Rough figures, taken from calculations and perturbed at random

approximate r²SCAN gives V_As-mediated Te_As diffusion in gallium(III) arsenide [#216] (zinc-blende, 2+ charge state) (remark: The guest and the vacancy have formal charges of one sign, so they may repel, and be kept together only by the definition; The lowest form's or the saddle's largest moves, in the smaller cell and then in HSE06, add up to over 0.8 Å, so HSE06's value is less sure) a migration barrier (in all three dimensions) of 3.08 eV.
approximate r²SCAN predicts that interstitial B (B_i) diffusion in hafnia [#14] (monoclinic, 3+ charge state) has a migration barrier (along [0 0 1]) of 0.71 eV.
approximate r²SCAN predicts that interstitial Ti (Ti_i) diffusion in silicon nitride [#176] (β-phase, 2+ charge state, unpaired electrons: 2) has a migration barrier (along [0 0 1]) of 0.42 eV.
approximate HSE06 gives interstitial Ar (Ar_i) diffusion in aluminum oxide [#167] (corundum, neutral charge state) (remark: The lowest form's or the saddle's largest moves, in the smaller cell and then in HSE06, add up to over 0.8 Å, so HSE06's value is less sure) a migration barrier (within the (0 0 1) plane) of 1.39 eV.
approximate r²SCAN predicts that V_In-mediated Ca_In diffusion in indium(III) oxide [#206] (bixbyite, 4- charge state) (remark: The guest and the vacancy have formal charges of one sign, so they may repel, and be kept together only by the definition) has a migration barrier (in all three dimensions) of 2.1 eV.
approximate r²SCAN predicts that interstitial S (S_i) diffusion in beryllia [#186] (wurtzite, 2- charge state) has a migration barrier (in all three dimensions) of 3.78 eV.
approximate r²SCAN gives interstitial Cu (Cu_i) diffusion in silicon [#227] (diamond-cubic, 1+ charge state) a migration barrier (in all three dimensions) of 0.25 eV.
approximate r²SCAN gives Sn migration by the interstitial mechanism in Y2O3 [Ia-3] (bixbyite, charge 0) (remark: The lowest form's or the saddle's largest moves, in the smaller cell and then in HSE06, add up to over 0.8 Å, so HSE06's value is less sure) a migration barrier (in all three dimensions) of 1.48 eV.
approximate r²SCAN gives interstitial Pd (Pd_i) diffusion in gallium(III) oxide [#12] (β-phase, 2+ charge state) a migration barrier (along [0 1 0]) of 0.86 eV.
approximate HSE06 predicts that interstitial Ga (Ga_i) diffusion in hafnium orthosilicate [#141] (zircon-type, 1+ charge state) has a migration barrier (along [0 0 1]) of 0.13 eV.
approximate HSE06 predicts that interstitial Cl (Cl_i) diffusion in molybdenum disulphide [#194] (bulk 2H, 1- charge state) (remark: r2SCAN's barrier changed by -0.26 eV from the smaller supercell to the larger, so it may not be converged in the cell's size) has a migration barrier (within the (0 0 1) plane) of 1.14 eV.
approximate r²SCAN gives interstitial Ga (Ga_i) diffusion in yttrium oxyfluoride [#166] (rhombohedral, 3+ charge state) (remark: In r2SCAN a form with the displaced host atom further from the guest, or the host further rearranged, lies up to 0.4 eV below the lowest compact form; In r2SCAN the search met a form with two or more host atoms on other elements' sites, 2.1 eV under the path's top) a migration barrier (within the (0 0 1) plane) of 1.83 eV.